Machine-learning estimates, not calculations

{"compound": "InGaZnO4", "space_group": "P2/m", "system": "Li substituting for Zn next to Sc at a Zn site, an ordered alloy", "method": "ML-HSE06", "remark": "shallow levels aren't counted", "ε(+1/0) − E_V [eV]": 0.23}
{"compound": "diamond", "system": "Lu on C's site next to interstitial H", "method": "surrogate HSE06", "remark": "shallow levels aren't counted", "transition level for +1/0 relative to the VBM [eV]": 1.27}